GeNa₂S₄Zn (No. 12) | ML-r2SCAN+rVV10 | effective mass of electrons 0.58 m₀
In₆PdSi (No. 12) | ML-r2SCAN meta-GGA | modulus of rigidity 15.2 GPa
CaLa2HfO6 (P-1) | ML-HSE06 hybrid DFT | predicted band gap 5.86 eV
diindium trisulfide (No. 141), F-on-S substitution | ML-r2SCAN with HSE06 band edges (remark: further charges may be stable) | (+/0) level relative to the valence band maximum 1.84 eV